Machine-learning estimates, not calculations

surrogate r2SCAN+rVV10 run on cubic GeTe(100)/tetragonal AgLaOS(102) interface finished: W_sep = 0.95 J m-2